Machine-learning estimates, not calculations

At the surrogate r2SCAN+rVV10 level, the Pt (001)/TiSi2 (001) (C49 structure) interface (remark: this method has passed no lab check, and failed one on pairs that react) shows a work of separation of 5.21 J/m².